Output of a DFT surrogate (not simulated directly).

GaRu–a-SiO$_{2}$ interface
functional: ML-r2SCAN
remark: a learned potential made the glass
unrelaxed work of separation: 0.17 J/m²

amorphous P–Zr–O (21.2 at.% P, 8.6 at.% Zr and 70.2 at.% O)
functional: ML-r2SCAN
remark: a learned potential made the glass
static dielectric constant: 7.6

Al$_{3}$Fe$_{5}$Pt$_{9}$Au (space group #187), (0001) facet
functional: ML-BEEF-vdW, on RPBE's structures
adsorption energy of O by BEEF-vdW: 1.48 eV

Fe2Ni3As2O11 (space group P1), (10-1) surface
functional: ML-r2SCAN+U
ionization potential: 6.51 eV

BiNbO$_{4}$ (space group #2), (001) facet, from the bulk band edges
functional: ML-HSE06
ionization potential: 7.54 eV

amorphous Hf58Ta27Al15 oxide
functional: ML-r2SCAN with HSE06's shift
remark: a learned potential made the glass; this method failed a lab check
estimated Tauc gap: 4.97 eV

ZnBeS$_{2}$ (space group #33), (001) facet, from the bulk band edges
functional: ML-r2SCAN
ionization potential: 6.52 eV

C2H8N8O6Sr (space group C2/c), (110) surface, from the bulk band edges
functional: ML-HSE06
ionization potential: 7.37 eV

junction between In$_{0.25}$Ga$_{0.75}$As$_{0.1875}$Sb$_{0.8125}$ and InAs$_{1-x}$P$_{x}$ (x = 0.3125) (substrate: GaSb(001))
functional: ML-HSE06 + spin-orbit coupling
remark: this method failed a lab check
hole barrier from the first layer into the second: 0.59 eV

Rb$_{2}$UNp$_{2}$Se$_{6}$ (space group #12), (131) facet, from the bulk band edges
functional: ML-HSE06
ionization potential: 4.53 eV

Ni$_{6}$BP$_{2}$ (space group #139)
functional: ML-r2SCAN
formation energy: -0.37 eV/atom

crystalline CoTi on amorphous HfO2 with 2 O/nm² between them
functional: ML-r2SCAN
remark: a learned potential made the glass; this method failed a lab check
effective work function: 3.86 eV

Sn (space group #141), isolated Ca solute atom
functional: ML-r2SCAN
heat of solution from its element: -1.11 eV

ScIn3Ga4O12 (space group P21/m), (001) surface
functional: an ML model of the study of adsorption in HSE06+D4 (starting from r2SCAN's structures)
adsorption energy of H by HSE06+D4: 0.56 eV

YClO$_{5}$ (space group #9)
functional: ML-r2SCAN
electronic permittivity by r2SCAN: 2.68

Ca10As2S7 (space group Cmc21)
functional: ML-r2SCAN
shear modulus: 28.7 GPa

Ti5Si3 on α-Ga2O3(0001)
functional: ML-r2SCAN with HSE06 band edges
remark: this method failed a lab check
electron barrier: 0.02 eV

Y$_{8}$CoH$_{48}$Ir$_{7}$ (space group #18)
functional: ML-r2SCAN
formation energy: -0.47 eV/atom

Tm/AlGaN$_{2}$ (0001) Schottky contact
functional: ML-r2SCAN
interface energy: -2.46 J/m²

Fe$_{8}$Pd (space group #148), (2$\bar{1}$$\bar{1}$3) facet
functional: ML-r2SCAN
work function: 4.63 eV

amorphous GaAsTeSe (atomic ratio Ga:As:Te:Se = 10:51:9:30)
functional: ML-r2SCAN+D3
remark: a learned potential made the glass
formation energy: -0.07 eV/atom

Ag(001) on SnO2(101) (rutile structure)
functional: ML-r2SCAN+rVV10 with HSE06 band edges
electron barrier: -0.12 eV

amorphous Sn–In–Al–Zn–O (21 at.% Sn, 10.8 at.% In, 2.5 at.% Al, 1.8 at.% Zn and 63.8 at.% O)
functional: ML-r2SCAN+rVV10
remark: a learned potential made the glass
density: 6.48 g/cm³

CuGaSe$_{2}$ (103) covered by CuGaS$_{2}$ (110)
functional: ML-r2SCAN+rVV10
remark: this method failed a lab check
work of separation: 1.07 J/m²